Rough figures, taken from calculations and perturbed at random

monoclinic hafnium(IV) oxide in P2_1/c, complex formed by a missing O atom and a S atom occupying an O lattice site
functional: approximate DFT-HSE06
remark: a level of S_O–v_O may be missing
binding energy (> 0 is attractive) for S_{O} (q = 0) + v_{O} (q = +1) ⇌ (S_{O}-v_{O}) (q = +1): 0.94 eV